compound; functional; remark; static dielectric constant
amorphous Al38Hf29La22Mg11 oxide; ML-r2SCAN meta-GGA; a learned potential made the glass; 15.8
melt-quenched amorphous silicon aluminum oxynitride (Si₀.₆₇Al₀.₃₃O₁.₃₅₇N₀.₃₁₈); ML-r2SCAN meta-GGA; a learned potential made the glass; 5.93
melt-quenched amorphous Si₀.₅₆C₀.₃₁Ta₀.₁₃ (density 2.359 g/cm³); ML-r2SCAN meta-GGA; a learned potential made the glass; 16.7
melt-quenched amorphous hafnium zirconium oxide (Zr/(Hf+Zr) = 0.35); ML-r2SCAN meta-GGA; a learned potential made the glass; 21.0
melt-quenched amorphous Se₀.₈₄As₀.₁₆; ML-r2SCAN meta-GGA; a learned potential made the glass; 9.2
melt-quenched amorphous silicon zirconium bismuth oxynitride (Si₀.₆Zr₀.₂₁Bi₀.₁₉O₁.₇₁₂N₀.₁₂₉); ML-r2SCAN meta-GGA; a learned potential made the glass; 9.5
melt-quenched amorphous Se₀.₄₆Te₀.₄₁Ti₀.₁₃; ML-r2SCAN meta-GGA; a learned potential made the glass; 24.3
melt-quenched amorphous Ti₀.₄₆Hf₀.₃₄Mg₀.₂O₁.₈; ML-r2SCAN meta-GGA; a learned potential made the glass; 21.7
melt-quenched amorphous Te₀.₄₇Si₀.₃₁Se₀.₂₂; ML-r2SCAN meta-GGA; a learned potential made the glass; 8.9
melt-quenched amorphous Y₀.₄₂B₀.₃₁Ge₀.₂₁Zn₀.₀₆O₁.₅₇; ML-r2SCAN meta-GGA; a learned potential made the glass; 11.7
amorphous B₂₈.₆Si₆.₆La₃.₅O₆₁.₃; ML-r2SCAN meta-GGA; a learned potential made the glass; 5.19
melt-quenched amorphous Si₀.₆₉Al₀.₂₄Ba₀.₀₇O₁.₈₁; ML-r2SCAN meta-GGA; a learned potential made the glass; 5.28
melt-quenched amorphous In₀.₈₁Si₀.₁₅Zn₀.₀₄O₁.₅₆; ML-r2SCAN meta-GGA; a learned potential made the glass; 14.3
amorphous Al61Hf29Si10 oxide; ML-r2SCAN meta-GGA; a learned potential made the glass; 10.9
melt-quenched amorphous Te₀.₅₂Se₀.₄₂Zr₀.₀₆; ML-r2SCAN meta-GGA; a learned potential made the glass; 25.9
amorphous Zr82B18 oxynitride with 25% N; ML-r2SCAN meta-GGA; a learned potential made the glass; 23.6
melt-quenched amorphous S₀.₅₅Ge₀.₃₁Sb₀.₁₄; ML-r2SCAN meta-GGA; a learned potential made the glass; 15.0
melt-quenched amorphous Mg₀.₅₉Sn₀.₄₁O₁.₄₁; ML-r2SCAN meta-GGA; a learned potential made the glass; 12.8
melt-quenched amorphous Si₀.₉₃B₀.₀₇O₁.₉₆; ML-r2SCAN meta-GGA; a learned potential made the glass; 3.70
melt-quenched amorphous Zr₀.₃₇Y₀.₃₁Zn₀.₂₃Lu₀.₀₉O₁.₅₇; ML-r2SCAN meta-GGA; a learned potential made the glass; 19.8
amorphous Si72C28 at 2.389 g/cm³; ML-r2SCAN meta-GGA; a learned potential made the glass; 17.0
amorphous Ge8Se66S26; ML-r2SCAN meta-GGA; a learned potential made the glass; 6.78
melt-quenched amorphous B₀.₅₂In₀.₄₈Ox; ML-r2SCAN meta-GGA; a learned potential made the glass; 10.0
melt-quenched amorphous Al₀.₆₉H₀.₃₁ (density 2.133 g/cm³); ML-r2SCAN meta-GGA; a learned potential made the glass; 13.9
melt-quenched amorphous aluminum hafnium oxynitride (Al₀.₅₄Hf₀.₄₆O₁.₄₁₃N₀.₂₁₁); ML-r2SCAN meta-GGA; a learned potential made the glass; 14.3
melt-quenched amorphous titanium tantalum oxynitride (Ti₀.₅₆Ta₀.₄₄O₂.₀₂₆N₀.₁₂₉); ML-r2SCAN meta-GGA; a learned potential made the glass; 25.5
melt-quenched amorphous Ti₀.₄₂Ta₀.₃₄Bi₀.₂₄O₂.₀₅; ML-r2SCAN meta-GGA; a learned potential made the glass; 26.5
melt-quenched amorphous In₀.₅₇Si₀.₂₅Zn₀.₁₈O₁.₅₄; ML-r2SCAN meta-GGA; a learned potential made the glass; 12.3
melt-quenched amorphous As₀.₅₁Te₀.₃₄Ge₀.₁₅; ML-r2SCAN meta-GGA; a learned potential made the glass; 19.8
melt-quenched amorphous Hf₀.₅₄Al₀.₃₃La₀.₁₃O₁.₇₇; ML-r2SCAN meta-GGA; a learned potential made the glass; 16.8
melt-quenched amorphous titanium aluminum oxynitride (Ti₀.₈₁Al₀.₁₉O₁.₅₃₁N₀.₂₄₉); ML-r2SCAN meta-GGA; a learned potential made the glass; 27.3
melt-quenched amorphous silicon boron oxynitride (Si₀.₈₄B₀.₁₆O₀.₅₂₄N₀.₉₃₁); ML-r2SCAN meta-GGA; a learned potential made the glass; 6.51